Estimates, from a fitted model

compound | ML-estimated band gap energy [eV]
Cs2Na2S4Ti: 3.0
CuNdO4Sc: 1.7
OSnTe: 0.9
Eu0.1Sr2.9Al2O6: 5.5
AgSn0.2Sb0.8Se2 (#225): 0.71
ordered ZnSb0.5As1.5: 0.75
Cl6KNa2Tb: 6.2
P2RbS6Sb: 2.8
La1.47Y0.53Zr2O7 (#227): 5.0
BaC4N7Y: 4.3
K3Sm0.5Yb0.5S3O12: 3.4
Zr0.04Ti0.96Se2: 0.07
Fe2Bi2S3I2O20: 2.3
Ba6Gd2Ti3W2O19: 1.3
K0.25Na0.75SiHO3: 6.5
Ba0.94Sr0.06LiF3: 10.2
AlTe: 2.1
CuGeKSe3: 1.5
Cr0.057Fe0.893O (#225): 1.3
BaBiO7ScW: 3.2
AgS8Sm5: 2.2
InP0.94Sb0.06: 1.2
Ag2CdH12N16Zr8: 2.6
RbTb2CuTe4: 1.1